Rough figures, taken from calculations and perturbed at random

crystal & space group & system & functional & remark & result \\
\hline
HfSiO4 & I41/amd & vacancy of O next to a vacancy of O & approximate DFT-HSE06 & - & transition level above valence band (+2/+1) 3.72 eV \\
wurtzite GaN & P63mc & Ca on Ga's site & approximate DFT-HSE06 & - & transition level above valence band (+1/0) 0.33 eV \\
zinc-blende GaAs & No. 216 & O–Be defect pair (OAs–BeGa) & approximate DFT-HSE06 & the host may rearrange around Be_Ga–O_As(-2) & transition level above valence band (0/-2) 1.26 eV \\
monoclinic HfO2 & P21/c & F on O's site next to N on O's site & approximate DFT-HSE06 & - & transition level above valence band (+3/0) 1.55 eV \\
zinc-blende Si$_{0.5}$Ge$_{0.5}$ & - & O–vacancy defect pair ($\mathrm{O_{i}}$–$\mathrm{V_{Si}}$), compositionally ordered alloy & approximate DFT-HSE06 & v_Si–O_i(-1) can rearrange into a lower defect; v_Si–O_i(-2) can rearrange into a lower defect & transition level above valence band (-1/-2) 1.23 eV \\
BN & F-43m & C on B's site next to Mg on B's site & approximate DFT-HSE06 & - & transition level above valence band (0/-2) 5.99 eV \\
wurtzite AlN & - & Zn–Ca defect pair (ZnAl–CaAl) & approximate DFT-HSE06 & - & transition level above valence band (-1/-2) 1.87 eV \\
4H-SiC & No. 186 & Ge–B defect pair (GeSi–BC) & approximate DFT-HSE06 & - & transition level above valence band (+1/0) 0.01 eV \\
β-Ga$_2$O$_3$ & No. 12 & Zr–C defect pair (ZrGa–CO) & approximate DFT-HSE06 & - & transition level above valence band (+1/-1) 3.39 eV \\
cubic Y$_2$O$_3$ & No. 206 & Zr–Al defect pair (ZrY–AlY) & approximate DFT-HSE06 & - & transition level above valence band (0/-1) 5.12 eV \\
monoclinic ZrO$_2$ & - & Sc–Nb defect pair (ScZr–NbZr) & approximate DFT-HSE06 & - & transition level above valence band (+1/0) 0.16 eV \\
HfZrO4 & Pc & Sr on Hf's site next to Ta on Hf's site, an ordered alloy & approximate DFT-HSE06 & - & transition level above valence band (-1/-2) 5.26 eV \\
α-quartz SiO$_2$ & No. 154 & Mg–F defect pair (MgSi–FO) & approximate DFT-HSE06 & the host may rearrange around F_O–Mg_Si(+2); the host may rearrange around F_O–Mg_Si(+1) & transition level above valence band (+2/+1) 0.91 eV \\
2H-WS$_2$ & - & N–N defect pair (NS–NS) & approximate DFT-HSE06 & N_S–N_S(-1) has its parts in two layers & transition level above valence band (0/-1) 0.54 eV \\
Si-I & - & P–P defect pair (PSi–PSi) & approximate DFT-HSE06 & - & transition level above valence band (+1/0) 0.64 eV \\
rock-salt MgO & - & Ti–Al defect pair (TiMg–AlMg) & approximate DFT-HSE06 & - & transition level above valence band (+1/0) 5.89 eV \\
molybdenite (MoS$_2$) & No. 194 & Re–C defect pair (ReMo–CS) & approximate DFT-HSE06 & - & transition level above valence band (+1/0) 0.3 eV \\